{"compound": "Cu5ZnAl2", "space_group": "#141", "method": "ML-r2SCAN", "ρλ [×10⁻¹⁶ Ω m²]": 8.4}
{"compound": "MnGeRu2RhW", "space_group": "P3m1", "method": "ML-r2SCAN", "site magnetic moment (max.) [Bohr magnetons]": 3.58}
{"compound": "La6RuGa2", "space_group": "#189", "method": "ML-r2SCAN", "rms band velocity at the Fermi level [×10⁵ m/s]": 2.29}
{"compound": "Y4Al2Ga8P3Ir3", "space_group": "#189", "method": "ML-r2SCAN", "plasmonic quality factor −ε1/ε2 at 633 nm": 0.01}
{"compound": "TlYSiS4", "space_group": "#4", "method": "ML-r2SCAN+rVV10 shifted to the HSE06 gap", "energy at which direct absorption first reaches 10 per micrometre [eV]": 4.08}
{"compound": "Ho2GaS", "space_group": "#63", "method": "ML-r2SCAN", "calculated density [g/cc]": 8.20}
{"compound": "In0.125Al0.0625Ga0.8125As/In0.1875Al0.6875Ga0.125P interface (substrate: GaAs(001))", "method": "ML-HSE06 + SOC", "predicted band gap Eg of the first layer [eV]": 1.18}
{"compound": "Hf3SeC", "space_group": "#187", "method": "ML-r2SCAN", "reflectivity for light of wavelength 650 nm [%]": 53.4}
{"compound": "SnHg4S7", "space_group": "#31", "method": "ML-r2SCAN", "electron–LO-phonon coupling constant αe": 0.85}
{"compound": "VAsO4F", "space_group": "#13", "method": "ML-r2SCAN+U", "energy change from FM to the most stable non-FM ordering [meV per magnetic atom]": -1}
{"compound": "NH4CdBr3", "space_group": "#62", "method": "ML-r2SCAN shifted to the HSE06 gap + SOC", "direct absorption coefficient at 589 nm [per μm]": 0.0}
{"compound": "Sr2MnVO6", "space_group": "I4/m", "method": "ML-r2SCAN+U", "predicted volumetric deformation potential of the energy gap [eV]": 3.76}